# Estimates from a network trained on simulations for real and hypothetical materials (not calculations)

CaSi2O5 (space group Cmce, orthorhombic) by ML-r²SCAN => electronic permittivity 3.13
Zn2InVN4 (zinc indium vanadium nitride) (space group Pmn2_1, orthorhombic) by ML-HSE06 => electronic permittivity 6.69
K2S3O8(TeO3)2 (space group P-1, triclinic) by ML-r²SCAN => electronic permittivity 2.82
ScTaO3S (space group P321, trigonal) by ML-r²SCAN => electronic permittivity 6.19
ThSe2 (space group Pnma) by ML-HSE06 => electronic permittivity 9.3
SrFeF5 (strontium iron fluoride) (space group P2_1/c, monoclinic) by ML-r²SCAN+U and HSE06 => electronic permittivity 2.30
Tl2InGaTe4 (space group Amm2) by ML-r²SCAN and r²SCAN+rVV10 => electronic permittivity 10.7
ordered Hg0.25Zn0.75Ga2Se4 (space group P-4m2, tetragonal) by ML-r²SCAN => electronic permittivity by r2SCAN 7.29
Ca4Cd8H6S10O5 (space group P-3m1, trigonal) by ML-r²SCAN => electronic permittivity 4.72
Ba2CaNiFe2F14 (space group C2/c, monoclinic) by ML-HSE06 => electronic permittivity 2.40
SrGeO2 (space group C2/m) by ML-HSE06 => electronic permittivity 3.94
Ge3CdSe4 (space group I-42m) by ML-r²SCAN => electronic permittivity by r2SCAN 13.9
La3WO7 (lanthanum tungsten oxide) (space group P2_1/m, monoclinic) by ML-HSE06 => electronic permittivity 4.53
Ba2GeSe5 (space group P21/c) by ML-r²SCAN => electronic permittivity by r2SCAN 6.13
Sr3Ti2Hf(BO3)6 (space group P-1) by ML-HSE06, on the structure from r²SCAN => electronic permittivity in HSE06 3.30
calcium tetraborate (CaB4O7) (space group I4/mmm, tetragonal) by ML-HSE06 => electronic permittivity 2.97